Source of all values: a machine-learned model estimating the named method's output, not calculations or measurements. Some random noise has been added.

Estimated HSE06 predicts the neutral binding energy (referenced to the two isolated neutral defects, positive if pairing is favoured) for substitutional B on the Ge site and one Br atom in place of a host Ge atom on neighbouring sites in SiGe to be 1.5 eV.
For the association energy (energy released on pairing, with all species neutral) for Cu at an interstitial site directly beside Ru substituting for Ge in SiGe, the estimated HSE06 value is 1.5 eV.
The estimated HSE06 pairing energy (isolated neutral defects minus neutral pair, positive if bound) for the 1NN complex of a single Bi atom replacing Si with the Co_i defect in SiGe, ordered as zinc blende (the real alloy is random) is about 0.3 eV.
Next is the Mn interstitial adjacent to the C-on-Ge substitution in Ge, where estimated HSE06 puts the neutral complex binding energy at 2.0 eV.
Entry for one Ta atom in an interstitial position and a single Nb interstitial on neighbouring sites in silicon: estimated HSE06 neutral complex binding energy = 1.1 eV.
The estimated HSE06 trap binding energy (last interstitial only, all species neutral, positive if trapped) for a dopant-vacancy complex of composition S4V in germanium after capturing the Mo interstitial is 1.8 eV.
Checked the estimated HSE06 neutral complex binding energy for a defect pair in SiGe, ordered as zinc blende (the real alloy is random) with Nb occupying one Si site next to the Co_i defect and got about 1.7 eV.
Our estimated HSE06 estimate of the pair binding energy (energy of the isolated neutral defects minus that of the neutral pair) for the Ti interstitial adjacent to the Mg-on-Ge substitution in germanium is 2.21 eV.
Q: What is the estimated HSE06 stepwise interstitial binding energy for the complex formed when an extra Ni atom between lattice sites joins a single Te4V defect in Ge (Fd-3m) (remark: all defects neutral)? A: about 0.87 eV.
Property: sequential binding energy (energy with which the preformed neutral cluster holds one further neutral interstitial); system: Cr at an interstitial site trapped by the N4V cluster in germanium; estimated HSE06 value: 1.79 eV.
The estimated HSE06 value of the interstitial binding energy (relative to the existing neutral cluster and a distant neutral interstitial, positive if bound) for the Ni interstitial trapped by a single In3V defect in Ge (Fd-3m) is 1.5 eV.
According to estimated HSE06, the defect-defect binding energy for a single Cu interstitial adjacent to the Ba-on-Si substitution in SiGe, ordered as zinc blende (the real alloy is random) (remark: all defects neutral) equals about 2.1 eV.
